Estimated by a model fitted to DFT

Pm-3m RuAl(100) on Cmmm BiTi8O7(010) was studied in surrogate r2SCAN+rVV10, where its W_sep equals 4.39 J m-2.
a hexagonal MgB2(10-10)/orthorhombic IrSi(101) junction was studied in surrogate r2SCAN+rVV10, where its W_sep equals 3.44 J m-2.
a ζ-Fe2N-type W2C(010)/tetragonal CuAlSe2(101) junction was studied in surrogate r2SCAN+rVV10 (remark: this method failed a lab check: work of separation), where its W_sep equals 2.57 J m-2.
a tetragonal NbTe4(111)/hexagonal SrPd5(0001) junction was studied in surrogate r2SCAN+rVV10, where its W_sep equals 2.25 J m-2.
a cubic CoSi(110)/C11b TaNi2(112) junction was studied in surrogate r2SCAN+rVV10, where its W_sep equals 4.39 J m-2.
Within surrogate r2SCAN+rVV10, a cubic GeTe(100)/orthorhombic perovskite KNbO3(100) junction is found to have a W_sep of 0.28 J m-2.
Within surrogate r2SCAN+rVV10, a cubic Y2Ti2O7(110)/cubic CuBr(110) junction is found to have a W_sep of 0.42 J m-2.
a tetragonal Sr2TiO4(001)/PbFCl-type NdSF(001) junction was studied in surrogate r2SCAN+rVV10, where its W_sep equals 0.93 J m-2.